Estimates, from a fitted model

# ML-estimated band-gap energy [electronvolts]
La2V0.8Ga0.2CoO6 = 0.73
Y3WBr3O6 = 3.32
CBiO$_2$Cl = 3.16
BaCu$_2$Ge$_{0.24}$Sn$_{0.76}$Se$_4$ = 1.60
TlErO2 = 2.64
CaAg2S2 = 2.17
Na$_2$In$_2$SnS$_6$ = 2.65
CuGa$_{0.15}$In$_{0.85}$Se$_2$ = 1.08
Tl$_3$SnSb$_3$S$_7$ = 1.47
CdIn$_4$As$_4$Se = 0.50
NaGaSe$_2$ = 2.93
Na$_{0.9}$Li$_{2.1}$MoClO$_4$ = 4.52
Ba$_5$(Al$_2$Se$_5$)$_2$ = 3.00
Ca5Rh2O8 = 1.62
Ga$_{0.68}$Al$_{0.32}$P$_{0.2}$Sb$_{0.8}$ (F$\bar{4}$3m) = 1.17
Pr(AlS$_2$)$_3$ = 2.89
SnTe$_{0.2}$Se$_{0.8}$ (Pnma) = 0.68
Cl$_{0.1}$Cs$_2$I$_{5.9}$Pt = 1.29
potassium magnesium chloride = 7.95
CaP2SrZn = 1.75
Eu$_3$Si$_2$Ag$_2$Se$_8$ (I$\bar{4}$3d) = 2.20
KYSiS$_4$ = 3.63
K$_2$ZnTe$_{1.98}$Se$_{0.02}$ (Ibam) = 2.94
Sr2CrRuO6 = 0.67